Machine-learning estimates, not calculations

| Compound | Method | Remark | Result |
|---|---|---|---|
| Ag₃Sn (100)/Ru (0001) interface | ML-estimated r²SCAN+rVV10 | - | ideal work of separation (W_sep) 2.94 J/m2 |
| ZrGe₂ (001)/CaGa₂As₂ (101̄4) interface | ML-estimated r²SCAN+rVV10 | this method failed a lab check: work of separation | ideal work of separation (W_sep) 1.01 J/m2 |
| YPt₂ (111)/RhF₃ (011̄2) interface | ML-estimated r²SCAN+rVV10 | this method failed a lab check: work of separation | ideal work of separation (W_sep) 3.97 J/m2 |
| SrSn₂As₂ (0001)/Hf (101̄1) interface | ML-estimated r²SCAN+rVV10 | - | ideal work of separation (W_sep) 1.82 J/m2 |
| Pb (110)/CaSb₂O₆ (112̄0) interface | ML-estimated r²SCAN+rVV10 | this method failed a lab check: work of separation | ideal work of separation (W_sep) 1.16 J/m2 |
| Fm-3m YSe(100) on R-3c Zr3O(0001) | ML-estimated r²SCAN+rVV10 | - | ideal work of separation (W_sep) 1.9 J/m2 |
| ZnO (0001)B/Th₃N₄ (0001) interface | ML-estimated r²SCAN+rVV10 | - | ideal work of separation (W_sep) 1.89 J/m2 |
| Hf(0001) on ZrC(110) (rock salt structure) | ML-estimated r²SCAN+rVV10 | this method has passed no lab check, and failed one on pairs that react | separation work 4.55 J/m2 |
| SrCuAs (101̄0)/BaCeO₃ (010) interface | ML-estimated r²SCAN+rVV10 | - | ideal work of separation (W_sep) 0.92 J/m2 |
| Ir₄Si₅ (001)/TiIr₃ (110) interface | ML-estimated r²SCAN+rVV10 | - | ideal work of separation (W_sep) 5.13 J/m2 |
| LaSn₃ (110)/Na₂O (110) interface | ML-estimated r²SCAN+rVV10 | this method failed a lab check: work of separation | ideal work of separation (W_sep) 1.24 J/m2 |
| TaIrTe₄ (001)/Be (101̄1) interface | ML-estimated r²SCAN+rVV10 | - | ideal work of separation (W_sep) 0.4 J/m2 |
| Nb₂B₃ (010)/Au (110) interface | ML-estimated r²SCAN+rVV10 | - | ideal work of separation (W_sep) 3.51 J/m2 |
| Pm-3m Pd3Sn(110) on Fm-3m CeO2(110) | ML-estimated r²SCAN+rVV10 | this method failed a lab check: work of separation | ideal work of separation (W_sep) 1.78 J/m2 |
| LaPt₂ (111)/tetragonal PbTiO₃ (100) interface | ML-estimated r²SCAN+rVV10 | this method failed a lab check: work of separation | ideal work of separation (W_sep) 2.59 J/m2 |
| Fm-3m Au(110) on I4/mmm KrF2(112) | ML-estimated r²SCAN+rVV10 | this method failed a lab check: work of separation | ideal work of separation (W_sep) 1.06 J/m2 |
| Mo (110)/BaZrN₂ (001) interface | ML-estimated r²SCAN+rVV10 | this method failed a lab check: work of separation | ideal work of separation (W_sep) 0.94 J/m2 |
| Nb₃Si (110)/ZnO₂H₂ (001) interface | ML-estimated r²SCAN+rVV10 | this method failed a lab check: work of separation | ideal work of separation (W_sep) 2.51 J/m2 |
| NiAl(110) on Ca-ended CaTiO3(010) (orthorhombic perovskite structure) | ML-estimated r²SCAN+rVV10 | this method failed a lab check: a work of adhesion's change between two substrates | separation work 0.98 J/m2 |
| Pnma Ir2Si(001) on R-3m KYS2(10-11) | ML-estimated r²SCAN+rVV10 | this method failed a lab check: work of separation | ideal work of separation (W_sep) 1 J/m2 |
| BaGeO₃ (001)/Sr₃P₄ (010) interface | ML-estimated r²SCAN+rVV10 | - | ideal work of separation (W_sep) 0.65 J/m2 |
| Ni₃P (110)/CaS (100) interface | ML-estimated r²SCAN+rVV10 | this method failed a lab check: work of separation | ideal work of separation (W_sep) 1.06 J/m2 |
| rhombohedral LaAlO₃ (112̄0)/CaTiO₃ (001) interface | ML-estimated r²SCAN+rVV10 | - | ideal work of separation (W_sep) 3.36 J/m2 |
| IrGe (001)/Zn₂PN₃ (100) interface | ML-estimated r²SCAN+rVV10 | this method failed a lab check: work of separation | ideal work of separation (W_sep) 1.71 J/m2 |